Values estimated by a neural network for real and hypothetical materials (not calculations).

We ran ML-r²SCAN0 on SrLu2F8 (C2/m) and found that its optical dielectric constant is 2.28.
We ran ML-r²SCAN+rVV10 on LaLiO<sub>2</sub> (Pbcm) (remark: without LO-TO splitting) and found that its top zone-centre optical mode is 643 cm^-1.
We ran ML-r2SCAN on NaZnGe (P4/nmm) and found that its heat of formation is -0.13 eV atom⁻¹.
We ran ML-r2SCAN on Sr on Ga2AsSb(110) and found that its interfacial energy is -2.41 J m⁻².
We ran ML-PBEsol on Mg<sub>2</sub>Ti<sub>2</sub>Co<sub>18</sub>SnTe (P4/mmm) and found that its heat of formation is -0.09 eV atom⁻¹.
We ran ML-r2SCAN on B dissolved in Au at 600 K and found that its free energy of grain boundary segregation is -0.24 eV.
When Y hopping between interstitial positions in YPS (Y<sub>2</sub>Si<sub>2</sub>O<sub>7</sub>) (P2<sub>1</sub>/c) (ion charge: 3, path: the easiest) is calculated with ML-HSE06 on a learned potential's paths, the migration energy barrier is 1.61 eV.
When Ag2CuGaO4 (P2/m) is calculated with ML-r²SCAN+U, the elastic shear modulus is 45.8 GPa.
When non-crystalline As<sub>9</sub>Sb<sub>6</sub>Se<sub>85</sub> is calculated with an ML model of a learned potential, the density ρ is 4.31 g/cc.
When CsNpSeS (P-3m1) is calculated with ML-r²SCAN+rVV10, the estimated bandgap energy is 0.32 eV.
When a Li atom occupying a Ca lattice site (Li<sub>Ca</sub>) in ZnCa<sub>5</sub>O<sub>6</sub> (C2/m) is calculated with ML-HSE06 (remark: further charges may be stable), the acceptor ionization energy (−/0) is 0.57 eV.
We ran ML-r2SCAN on barium zinc oxide (BaZnO<sub>2</sub>) (P3<sub>1</sub>21) and found that its mean κ<sub>lat</sub> at room temperature with no phonon–isotope scattering (r2SCAN phonon BTE) is 2.91 W m⁻¹ K⁻¹.
We ran ML-r²SCAN+D4 on BTeI (P21/c) and found that its estimated bandgap energy is 2.00 eV.
We ran ML-r²SCAN with hybrid band edges on a-Ti<sub>0.7</sub>Ge<sub>0.3</sub>O<sub>2</sub> on Si (remark: a learned potential made the glass; this method failed a lab check) and found that its conduction band offset (Ti<sub>0.7</sub>Ge<sub>0.3</sub>O<sub>2</sub> relative to Si) is 0.52 eV.
When Mg30NiCoO32 (P4/mmm) is calculated with ML-r²SCAN+U, the bulk elastic modulus is 170 GPa.
We ran ML-r²SCAN with HSE06 band edges on a Ge atom occupying a N lattice site (Ge<sub>N</sub>) in Al<sub>4</sub>CON<sub>2</sub> (I-42m) (under the most favorable growth conditions for the defect) (remark: further charges may be stable) and found that its formation energy with the Fermi level at midgap is 4.94 eV.